## orthorhombic Ba2AgVS5 (barium silver vanadium sulfide) (Cmc21, orthorhombic)
ML-DFT-r2SCAN results
formation energy with spin-orbit coupling: -1.48 eV/atom

## tetragonal Hf4FeSb2 (hafnium iron antimonide) (I4/mcm, tetragonal)
ML-DFT-r2SCAN results
formation energy with spin-orbit coupling: -0.48 eV/atom